Machine-learning estimates for possibly hypothetical materials (not simulated directly)

ML-r2SCAN gives the Ni impurity in Mo at T = 450 K a free energy of grain boundary segregation of -1.24 eV.
ML-r2SCAN gives the O impurity in Pt at T = 500 K a free energy of grain boundary segregation of -0.55 eV.
ML-r2SCAN gives the Ta impurity in Pd at T = 800 K a free energy of grain boundary segregation of -0.03 eV.
ML-r2SCAN predicts that Y in Au at 600 K has a free energy of grain boundary segregation of -0.43 eV.
ML-r2SCAN gives the O impurity in Ta at T = 850 K a free energy of grain boundary segregation of -1.32 eV.
ML-r2SCAN predicts that N-doped hcp-Co at 600 K has a free energy of grain boundary segregation of -0.52 eV.
ML-r2SCAN gives O in Cu at 850 K a free energy of grain boundary segregation of -0.79 eV.
ML-r2SCAN gives the Ti impurity in Ta at T = 450 K a free energy of grain boundary segregation of -0.41 eV.